Estimates for ideal, clean interfaces

{"compound": "Pd(111)/CaIn2P2(0001)", "method": "ML-r2SCAN+rVV10", "remark": "this method failed a lab check: work of separation", "separation work [J m-2]": 3}
{"compound": "Ag(100)/Nb3Se4(10-10)", "method": "ML-r2SCAN+rVV10", "separation work [J m-2]": 1.3}
{"compound": "Cs(111)/MgO(100)", "method": "ML-r2SCAN+rVV10", "remark": "this method failed a lab check: work of separation", "separation work [J m-2]": 0.2}
{"compound": "NbIr3(111)/Al(110)", "method": "ML-r2SCAN+rVV10", "separation work [J m-2]": 4}
{"compound": "NbTe4(100)/NbSi2(10-10)", "method": "ML-r2SCAN+rVV10", "separation work [J m-2]": 1.6}
{"compound": "R-3m La2GeI2(0001) on F-43m AlAs(111)A", "method": "ML-r2SCAN+rVV10", "separation work [J m-2]": 0.2}
{"compound": "I4/m Hf5Te4(100) on Pnma GeSe(001)", "method": "ML-r2SCAN+rVV10", "remark": "this method failed a lab check: work of separation", "separation work [J m-2]": 1.1}
{"compound": "Cr3C(011)/hexagonal GaN(10-10)", "method": "ML-r2SCAN+rVV10", "remark": "this method failed a lab check: work of separation", "separation work [J m-2]": 3.2}
{"compound": "I41/amd WB(001) on Pm-3m MgAu(111)", "method": "ML-r2SCAN+rVV10", "separation work [J m-2]": 2.4}
{"compound": "Mo(110)/W2B(211)", "method": "ML-r2SCAN+rVV10", "separation work [J m-2]": 5.9}
{"compound": "Ti3InN(110)/YbHg(110)", "method": "ML-r2SCAN+rVV10", "separation work [J m-2]": 2.5}
{"compound": "IrAs3(110)/orthorhombic SrZrO3(001)", "method": "ML-r2SCAN+rVV10", "separation work [J m-2]": 1.2}
{"compound": "VNi3(001)/HgF2(111)", "method": "ML-r2SCAN+rVV10", "remark": "this method failed a lab check: work of separation", "separation work [J m-2]": 3.3}
{"compound": "Fm-3m Ag(110) on Fdd2 Y3Ge5(010)", "method": "ML-r2SCAN+rVV10", "separation work [J m-2]": 1.7}
{"compound": "Pt(100)/YI3(0001)", "method": "ML-r2SCAN+rVV10", "remark": "this method failed a lab check: work of separation", "separation work [J m-2]": 0.6}
{"compound": "P63/mmc AlTi4N3(0001) on P-3m1 Mg3Nb6O11(0001)", "method": "ML-r2SCAN+rVV10", "remark": "this method failed a lab check: work of separation", "separation work [J m-2]": 1.5}
{"compound": "Pd5B2(100)/ScGe(001)", "method": "ML-r2SCAN+rVV10", "separation work [J m-2]": 3.1}
{"compound": "Mn5Ge3(10-10)/Y2Ti2O7(110)", "method": "ML-r2SCAN+rVV10", "remark": "this method failed a lab check: work of separation", "separation work [J m-2]": 0.9}
{"compound": "AlAs(110)/Sb2Se3(100)", "method": "ML-r2SCAN+rVV10", "separation work [J m-2]": 0.5}
{"compound": "Sr4P2O(001)/SiC2N4(100)", "method": "ML-r2SCAN+rVV10", "separation work [J m-2]": 0.8}
{"compound": "ZrC(100)/Be(0001)", "method": "ML-r2SCAN+rVV10", "separation work [J m-2]": 2.3}
{"compound": "PdAs2(110)/BaGeF6(01-12)", "method": "ML-r2SCAN+rVV10", "remark": "this method failed a lab check: work of separation", "separation work [J m-2]": 0.4}
{"compound": "P4/nmm NdSF(001) on P4/nmm PrOI(001)", "method": "ML-r2SCAN+rVV10", "separation work [J m-2]": 0.5}
{"compound": "Pb(001)/Y2Si2O7(111)", "method": "ML-r2SCAN+rVV10", "remark": "this method failed a lab check: a work of adhesion's change between two substrates", "ideal work of separation (W_sep) [J m-2]": 0.4}